{"formula": "elemental selenium (Se)", "sg": "P3₁21, trigonal", "case": "hydrogen interstitial (Hᵢ)", "xc": "ML-DD-RSH-CAM", "remark": "further charges may be stable", "(0/−) charge transition level above the VBM [eV]": 1.0}
{"formula": "niobium trisulphide (NbS₃)", "sg": "P2₁/c, monoclinic", "case": "arsenic incorporated on the sulfur sublattice (AsS)", "xc": "ML-r2SCAN+rVV10 with HSE06 band edges", "remark": "further charges may be stable", "(0/−) charge transition level above the VBM [eV]": 0.9}
{"formula": "CuBS2", "sg": "I-42d", "case": "N on S's site", "xc": "ML-r2SCAN with HSE06 band edges", "remark": "further charges may be stable", "(0/−) charge transition level above the VBM [eV]": 0.4}
{"formula": "CdCu₂SiTeSe₃", "sg": "Cm, monoclinic", "case": "boron incorporated on the silicon sublattice (BSi)", "xc": "ML-r2SCAN with HSE06 band edges", "remark": "further charges may be stable", "(0/−) charge transition level above the VBM [eV]": 0.1}
{"formula": "Ti₄Ba₂O₉F₂", "sg": "C2/m, monoclinic", "case": "indium incorporated on the oxygen sublattice (InO)", "xc": "ML-DD-RSH-CAM", "remark": "further charges may be stable", "(0/−) charge transition level above the VBM [eV]": 4.4}
{"formula": "Ba3Sb2O", "sg": "Pbam", "case": "N on O's site", "xc": "ML-r2SCAN+rVV10 with HSE06 band edges", "remark": "further charges may be stable", "(0/−) charge transition level above the VBM [eV]": 0.4}
{"formula": "TaAu₃S₄", "sg": "P4̄3m, cubic", "case": "antisite sulfur on the gold sublattice (SAu)", "xc": "ML-HSE06", "remark": "further charges may be stable", "(0/−) charge transition level above the VBM [eV]": 0.6}
{"formula": "BaMo4O8(PO4)2", "sg": "I-42m", "case": "N on O's site", "xc": "ML-r2SCAN with HSE06 band edges", "remark": "further charges may be stable", "(0/−) charge transition level above the VBM [eV]": 1.9}
{"formula": "Cs2MnP2O7", "sg": "Pnma", "case": "P on Cs's site", "xc": "ML-DD-RSH-CAM", "remark": "further charges may be stable", "(0/−) charge transition level above the VBM [eV]": 6.1}
{"formula": "NaMnF3", "sg": "P63/mmc", "case": "O on F's site", "xc": "ML-HSE06", "remark": "further charges may be stable", "(0/−) charge transition level above the VBM [eV]": 2.0}
{"formula": "Ca2TaN3", "sg": "C2/c", "case": "Ta on Ca's site", "xc": "ML-r2SCAN with HSE06 band edges", "remark": "further charges may be stable", "(0/−) charge transition level above the VBM [eV]": 3.0}
{"formula": "BeSiSbP", "sg": "Cc, monoclinic", "case": "antisite beryllium on the silicon sublattice (BeSi)", "xc": "ML-r2SCAN with HSE06 band edges", "remark": "further charges may be stable", "(0/−) charge transition level above the VBM [eV]": 0.0}
{"formula": "RhPtF₆", "sg": "P1̄, triclinic", "case": "vacancy on the fluorine sublattice (VF)", "xc": "ML-r2SCAN with HSE06 band edges", "remark": "further charges may be stable", "(0/−) charge transition level above the VBM [eV]": 2.0}
{"formula": "alpha-PbO2-type magnesium difluoride", "case": "oxygen incorporated on the fluorine sublattice (OF)", "xc": "ML-HSE06", "remark": "further charges may be stable", "(0/−) charge transition level above the VBM [eV]": 5.1}
{"formula": "WO₈As₂", "sg": "C2/m, monoclinic", "case": "niobium incorporated on the tungsten sublattice (NbW)", "xc": "ML-HSE06", "remark": "further charges may be stable", "(0/−) charge transition level above the VBM [eV]": 1.3}
{"formula": "lanthanum pyrosilicate (La₂Si₂O₇)", "sg": "C2/m, monoclinic", "case": "zirconium incorporated on the lanthanum sublattice (ZrLa)", "xc": "ML-DD-RSH-CAM", "remark": "further charges may be stable", "(0/−) charge transition level above the VBM [eV]": 7.7}